Estimates for ideal, clean interfaces

According to surrogate r2SCAN+rVV10, orthorhombic HfGeTe4(010) with a bcc W(110) overlayer (remark: this method failed a lab check: work of separation) has an ideal work of separation of 1.9 J/m2.